Estimated by a model fitted to DFT

formula & symmetry & case & method & migration barrier [eV] \\
\hline
GaN & P63mc & Zr migration by the interstitial mechanism, wurtzite, charge +4 & surrogate DFT-r2SCAN & 1.68 \\
zircon-type hafnium(IV) silicate & I4$_{1}$/amd, no. 141 & Ni interstitial migration, q=+1 & ML-predicted DFT-r2SCAN & 0.45 \\